Please note that all values here are machine-learned estimates of the indicated method's results, not actual calculations or measurements. Some random noise has been added.

The ML-r2SCAN value of the impurity-modified work of separation for the Ti(0001)/TiB(210) (FeB structure) interface after the addition of 1.3e15 atoms/cm² of N (remark: not checked against measurements) is about 2.9 J/m².
The ML-r2SCAN+rVV10 functional places the impurity-modified work of separation for an overlayer of Bi(0001) on B-type pentoxide-type Nb2O5(111) with Zr at a coverage of 2.00 ML at the buried interface (remark: this method failed a lab check: a work of adhesion's change between two substrates) at 2.4 J/m².
Next is the interface between Ag(111) and Ta-ended ε-TaN-type TaN(0001) containing 3.2 atoms/nm² of O (remark: this method has passed no lab check, and failed one on pairs that react), where ML-r2SCAN+rVV10 puts the relaxed work of adhesion at 2.1 J/m2.
ML-r2SCAN predicts the relaxed work of separation for baddeleyite-type HfO2(-111) covered first with 3.4 atoms of C per square nanometre and then with Nb(110) (remark: not checked against measurements) to be 1.49 J/m2.
With the ML-r2SCAN+rVV10 functional, the relaxed adhesion energy (work per area to split the interface, minimized over which surface keeps the impurity) for Sn(100) on rock salt-type TaN(001) with a sheet density of 8.3e14 Cl atoms per cm² between them (remark: this method has passed no lab check, and failed one on pairs that react) works out to 0.4 J/m².
